compound, space group, case, method, remark, result
"Ga–Al–O glass (28 at.% Ga, 12 at.% Al and 60 at.% O)", -, -, ML-r2SCAN, a learned potential made the glass, form. energy -2.5 eV/atom
Al2ThSe5, C222_1, (100) surface plane, ML-r2SCAN+rVV10, -, IP 6.2 eV
Pd(111) in contact with zircon-structured HfSiO4(100), -, -, ML-r2SCAN+rVV10 with HSE06 band edges, -, electron Schottky barrier 3.3 eV
PbSnP2O6, P2_1, -, ML-HSE06, -, estimated energy gap 4.3 eV
GaBBr4, Cmcm, -, ML-r2SCAN+rVV10, -, average electron effective mass 0.9 m₀
PtAlNbO6, P312, -, "ML-HSE06, on the structure from r2SCAN", -, ion-clamped dielectric constant from the HSE06 hybrid functional 5.6
PtSn4 contact on ZnO(0001), -, -, ML-r2SCAN with HSE06 band edges, this method failed a lab check, electron Schottky barrier -0.1 eV
MoS2 monolayer supported on Sb(0001), -, -, ML-r2SCAN+rVV10, -, work of separation without relaxation 0.3 J m⁻²
CrTi2O7, P-1, T/K = 300, ML-r2SCAN, -, isotopically pure κph 2.3 W/(m K)
ReRu on amorphous SiO2, -, -, ML-r2SCAN, a learned potential made the glass; this method failed a lab check, effective work function of the metal on the dielectric 4.3 eV
CaAg20Rh3, P6/mmm, -, ML-r2SCAN, without LO-TO splitting, top zone-centre optical mode 217 cm-1
bilayer Mg2Ga2Te5, -, -, ML-r2SCAN+rVV10, this method failed a lab check, energy per unit area required to separate the layers 0.24 J m⁻²
"Hf–Al–Si–O glass (22 at.% Hf, 9.1 at.% Al, 3.8 at.% Si and 65.2 at.% O)", -, -, ML-r2SCAN with HSE06's shift, a learned potential made the glass; this method failed a lab check, estimated optical band gap (Tauc) 5.7 eV
K0.5Ag0.5NbO3/KNbO3 on a (001) KNb0.25Sb0.75O3 substrate, -, -, an ML model of a dielectric-dependent hybrid + spin-orbit coupling, this method failed a lab check, CBM of the second layer relative to the first layer -0.1 eV
Ca3Mo/a-SiO2 stack, -, -, ML-r2SCAN, a learned potential made the glass; this method failed a lab check, effective work function of the metal on the dielectric 3.0 eV
CuZn, P2_13, (100) surface plane, ML-PBEsol, -, surface energy σ 1.4 J m⁻²
amorphous As33Ge30Se26S11, -, -, ML-r2SCAN, a learned potential made the glass, static relative permittivity 14
La14Sn8Ge3Pd11, Pmm2, -, ML-r2SCAN, -, ωp 1.8 eV
F-43m TiCoSb(100) on F-43m SiC(110), -, -, ML-r2SCAN+rVV10 with HSE06 band edges, -, VBM of the film relative to the substrate 0.7 eV
Rb2PtS2, Immm, "V_Rb center, growth conditions most conducive to defect formation", ML-r2SCAN with HSE06 band edges, further charges may be stable, defect formation energy at mid-gap 0.2 eV
YNi contact on 3C-SiC(001), -, -, ML-r2SCAN, -, interfacial energy 1.2 J m⁻²
YTi2N3, P6_3/mmc, "V_N^0 center, N-rich chemical potentials", ML-r2SCAN, -, formation enthalpy 3.4 eV
TiAlN2(001) [rock salt (100)] contact on ZnGeP2(101), -, -, ML-r2SCAN+rVV10 with HSE06 band edges, this method failed a lab check, electron Schottky barrier 1.0 eV
Ba3Zn2In3, C2/m, -, ML-r2SCAN, -, ωp 3.1 eV